None of the values below was calculated or measured; each is a machine-learned estimate of what the named method would yield. Some random noise has been added.

System: an overlayer of Sc(0001) on W2C(111) with 10.2 atoms of H per square nanometre at the buried interface (remark: not checked against measurements); functional: ML-estimated r²SCAN; film-substrate work of separation (including relaxation, with the impurity remaining on the surface where it is more stable): 3.0 J/m².
Note on the Sn(100)-on-OsB2(210) interface carrying S impurities at 5.9e14 cm⁻² (remark: this method has passed no lab check, and failed one on pairs that react): relaxed separation work with ML-estimated r2SCAN+rVV10 is 1.1 J/m².
Result for interstitial Cr at the interface that Si(100) forms with a-Ga0.9Al0.1O1.5 (remark: an idealized interface; a learned potential made the glass), ML-estimated r²SCAN level, interfacial dopant segregation energy: 0.01 eV.
As for a single Mn adatom immediately neighbouring one Y atom in place of a host Mo atom in monolayer MoS2, the pairing energy (isolated neutral defects minus neutral pair, positive if bound) with ML-estimated HSE comes out at about 2.5 eV.
For the pair binding energy for a defect pair in monolayer WS2 with Bi occupying one S site next to Zr occupying one W site (remark: all defects neutral), the ML-estimated HSE value is 0.8 eV.
With the ML-estimated r²SCAN functional, the relaxed separation work (lower of the values for leaving the impurity on the film or on the substrate) for Au(111) in contact with Mo-terminated Mo2B(001) across an interface containing O at an areal density of 12.3 nm^-2 (remark: not checked against measurements) works out to 0.44 J/m².
According to ML-estimated r²SCAN, the segregation energy for a substitutional Se atom at the boundary between Si(110) and a film of Ir (fcc) (remark: an idealized interface) equals -2.6 eV.
The ML-estimated r²SCAN data give the segregation energy per dopant atom for Sb at a site normally held by Si at the junction of Nb3Ge and Si(100) (remark: an idealized interface) as -1.3 eV.
As for a film of Mg(0001) on Hf-terminated SrHfO3(101) with 5.3e14 atoms/cm² of N at the interface (remark: this method failed a lab check: a work of adhesion's change between two substrates), the interfacial work of separation (both surfaces relaxed, impurity retained by the one that binds it more strongly) with ML-estimated r2SCAN+rVV10 comes out at about 1.64 J/m².
If you need the E_bind (neutral defects, positive = bound) for interstitial B next to interstitial Fe in zinc-blende SiGe (F-43m, an ordered alloy), ML-estimated HSE gives 2.4 eV.
In the case of the Pd interstitial in the interfacial region of GdSi/Si(110) (remark: an idealized interface), the energy of segregation (dopant at the optimal interface site minus dopant in the semiconductor) from ML-estimated r²SCAN is -2.0 eV.
Modelling a vacant site bordered by three Si in substitutional positions in germanium after capturing a single Nb interstitial with ML-estimated HSE, one finds that the attachment energy (one extra neutral interstitial joining a neutral cluster, positive if bound) is 3.2 eV.
Property: interfacial work of separation; system: a layer of Ag(111) on a substrate of CoSi2(111) with Mg at an areal density of 9.4 nm^-2 sandwiched between them (remark: this method has passed no lab check, and failed one on pairs that react); ML-estimated r2SCAN+rVV10 value: 2.7 J/m².
The ML-estimated HSE data give the overall cluster binding energy (all species neutral, positive when more stable than the fully separated parts) for the vacancy-dopant cluster BiAlV in diamond cubic silicon (No. 227) as about 4.00 eV.
Result for interstitial Pd sitting between the Zr5Ge3 (Mn5Si3 type) film and the Si(110) surface (remark: an idealized interface), ML-estimated r²SCAN level, segregation energy: -2.3 eV.
As for Al on Hf's site next to Pd on Hf's site in HfO2 (Pca21), the pairing energy (neutral pair from neutral constituents, energy released on pairing) with ML-estimated HSE comes out at 1.24 eV.
Modelling substitutional In on the Si site at the interface of Si(111) with an overlayer of Cr (remark: an idealized interface) with ML-estimated r²SCAN, one finds that the minimum segregation energy (interface minus semiconductor interior, at the most favourable site) is -0.86 eV.
